## Hg₃Te₂IBr [C2/m, #12]
ML-r2SCAN+rVV10 shifted to the HSE06 gap results
limiting efficiency of a 0.5-micrometre-thick solar cell based on the direct absorption spectrum: 14.3 %

## Sr₄Sn₂HgSb₄Ir₂ [C2, #5]
ML-r2SCAN shifted to the HSE06 gap results
limiting efficiency of a 0.5-micrometre-thick solar cell based on the direct absorption spectrum: 13.3 %

## pyrochlore gadolinium hafnate
ML-r2SCAN shifted to the HSE06 gap results
limiting efficiency of a 0.5-micrometre-thick solar cell based on the direct absorption spectrum: 0.0 %

## Ca3Co3(NbO4)4 [P21/c]
ML-r2SCAN+U shifted to the HSE06 gap results
limiting efficiency of a 0.5-micrometre-thick solar cell based on the direct absorption spectrum: 0.6 %

## kagome-staircase nickel orthovanadate
ML-r2SCAN+U shifted to the HSE06 gap results
limiting efficiency of a 0.5-micrometre-thick solar cell based on the direct absorption spectrum: 0.4 %

## AgK₃S₂O₈ [P3̄1m, #162]
ML-r2SCAN shifted to the HSE06 gap results
limiting efficiency of a 0.5-micrometre-thick solar cell based on the direct absorption spectrum: 0.0 %

## magnesium orthotellurate [R3̄, #148]
ML-r2SCAN shifted to the HSE06 gap results
limiting efficiency of a 0.5-micrometre-thick solar cell based on the direct absorption spectrum: 0.0 %

## ZnGa2I8 [C2/m]
ML-r2SCAN shifted to the HSE06 gap with spin–orbit coupling results
limiting efficiency of a 0.5-micrometre-thick solar cell based on the direct absorption spectrum: 7.8 %

## C₂₁H₂₁ClSn [R3, #146]
ML-r2SCAN+rVV10 shifted to the HSE06 gap results
limiting efficiency of a 0.5-micrometre-thick solar cell based on the direct absorption spectrum: 0.0 %

## Cr₃V₃H₆O₁₃ [P6₃/mmc, #194]
ML-r2SCAN+rVV10 shifted to the HSE06 gap results
limiting efficiency of a 0.5-micrometre-thick solar cell based on the direct absorption spectrum: 9.9 %

## CsAlNiF6 [Imma]
ML-r2SCAN+U shifted to the HSE06 gap results
limiting efficiency of a 0.5-micrometre-thick solar cell based on the direct absorption spectrum: 0.0 %

## Be₂KRb₃F₈ [P3̄m1, #164]
ML-r2SCAN shifted to the HSE06 gap results
limiting efficiency of a 0.5-micrometre-thick solar cell based on the direct absorption spectrum: 0.0 %